Compound	Space group	Case	Theory	Remark	Result
InSbAs2Pd6Pt2	R-3m	-	ML-r²SCAN	-	bulk modulus B0 149 GPa
Cu4Sn2S5	P3	-	ML-r²SCAN	-	bulk modulus B0 60 GPa
SrMgHg2SO8	Cmmm	-	ML-r²SCAN	-	CBM effective mass 0.6 mₑ
CuMgBeAlS4	P-1	-	ML-DD-r2SCANH with spin-orbit coupling	-	predicted band-gap energy 4.3 eV
Ir with Pb in solid solution (800 K)	-	-	ML-r²SCAN	-	free energy of solute segregation to grain boundaries -1.3 eV
BaSrYTaO6	Pc	-	ML-r²SCAN	without LO-TO splitting	maximum zone-center phonon frequency (no LO-TO splitting) 807 cm⁻¹
amorphous SiO2/HfO2 with an oxide layer of 50% Ce and 50% Gd	-	-	ML-r²SCAN	a learned potential made the glass; this method failed a lab check; the HfO2 is largely crystalline	Vt shift -0.47 V
hexagonal Pd2Si(11-21) on top of hexagonal SrCuAs(11-20)	-	-	ML-r2SCAN+rVV10	this method failed a lab check	work of separation (WoS) 1.8 J m⁻²
PdS2 monolayer on a TiC(100) electrode	-	-	ML-r2SCAN+rVV10 with HSE06 band edges	this method failed a lab check	Schottky barrier Φn 0.6 eV
rubidium samarium manganese selenide RbSmMnSe3	P2_1/c	-	ML-r2SCAN+rVV10 and HSE06	-	static k value 10
h-BN monolayer on a Pd(110) electrode	-	-	ML-r2SCAN+rVV10	-	rigid work of separation 0.7 J m⁻²
potassium sodium lead fluoride K7NaPb4F16	Cm	-	ML-r2SCAN+rVV10	-	predicted band-gap energy 4.4 eV
amorphous Ti69Sc17Au14 oxide	-	-	an ML model of a learned potential	-	density ρ 4.6 g cm⁻³
MgZn3Sb2Se3	P2221	-	ML-r2SCAN+rVV10	-	modulus of rigidity 23 GPa
P6GaGe	I-42m	-	ML-r²SCAN	-	enthalpy of formation -0.1 eV atom⁻¹
lead scandium telluride PbSc2Te4	I4_1/amd	-	ML-HSE06	-	predicted band-gap energy 1.0 eV
trigonal Ta2C(0001)/cubic CaSe(100) stack	-	-	ML-r2SCAN+rVV10 with HSE06 band edges	this method failed a lab check	Schottky barrier Φn 0.1 eV
amorphous As23Ge11Si10S54Se2	-	-	ML-r2SCAN+D3	a learned potential made the glass	energy of formation -0.3 eV atom⁻¹
EuAgIn4 intermetallic	Cmcm	-	ML-r²SCAN	-	bulk modulus B0 52 GPa
C10H14CdN4O4	P-1	(0 0 1) face, from the bulk band edges	ML-HSE06	-	E_vac − E_VBM 6.7 eV
Y2Rh4ZnSn3	P-4m2	-	ML-r²SCAN	-	plasma frequency 3.9 eV
a-S87Si13	-	-	ML-r2SCAN+D3	a learned potential made the glass	energy of formation -0.2 eV atom⁻¹
strontium calcium copper fluoride SrCa2CuF8	P-1	300 K	ML-r²SCAN	-	lattice thermal conductivity κl in the absence of isotopic disorder 2.1 W/mK
ordered K0.2Na0.8F	R-3m	-	ML-HSE06	-	predicted band-gap energy 8.3 eV